Crystal  Symmetry  System  Method  Remark  Result
Ba7Sr12CdAg8Sb16  P-3m1  (0001)-oriented surface, from the bulk band edges  ML-r2SCAN+rVV10  -  ionization energy 2.60 eV
R-3c LaAlO3(11-20) on Pnma Na2S5(011)  -  -  ML-r2SCAN+rVV10 with HSE06 band edges  -  valence band offset ΔE_v (positive if lower in Na2S5) -1.66 eV
fcc Cu  -  dilute solid solution of iridium  ML-DFT (r2SCAN)  -  dissolution energy from the elemental solute 0.34 eV
Zn2O(ReO3)  P213  temperature: 300  ML-DFT (r2SCAN)  -  lattice contribution to the thermal conductivity at 300 K (directional average, single isotope per element, r2SCAN + BTE) 1.86 W m⁻¹ K⁻¹
monolayer palladium diselenide supported on iridium ditelluride  -  -  ML-r2SCAN+rVV10 with HSE06 band edges  this method failed a lab check  electron barrier height 1.21 eV
In8Ag4S12Br3Cl  P21/c  -  ML-GW (G0W0 from r2SCAN)  -  predicted E_gap 1.87 eV
Cs2CdPTe4  I-42m  (110)-oriented surface  ML-r2SCAN+rVV10  -  ionization energy 3.30 eV
N14H14Zr2  P21  -  ML-r2SCAN+rVV10  -  average electron effective mass 4.7 m_0
amorphous Al50Te29Zr21 oxide  -  -  ML-r2SCAN+rVV10  a learned potential made the glass  ρ 4.52 g cm⁻³
monoclinic scandium niobate (010)/monoclinic magnesium tungstate (010)  -  -  ML-r2SCAN+rVV10  this method failed a lab check  ideal work of separation 1.69 J m-2
TaNi3  I4/mmm  -  ML-DFT (r2SCAN)  -  ΔE_f -0.34 eV per atom
ZrSn2O6  P42/mnm  -  ML-r2SCANh  without LO-TO splitting  highest-frequency Γ mode without LO–TO splitting 782 cm⁻¹
double-layer Ta3GeBr7  -  -  ML-r2SCAN+rVV10  this method failed a lab check  W_sep 0.245 J m-2
amorphous Si53Sr47 oxynitride with 39% N  -  -  ML-DFT (r2SCAN)  a learned potential made the glass  static k value 11.0
amorphous SiO2/HfO2 stack with an oxide layer whose cations are 50% lanthanum and 50% protactinium  -  -  ML-DFT (r2SCAN)  a learned potential made the glass; this method failed a lab check; the HfO2 is largely crystalline  Vth change -0.347 V
amorphous Al37Si32B31 oxide  -  -  ML-r2SCAN+rVV10  a learned potential made the glass  Young modulus 66 GPa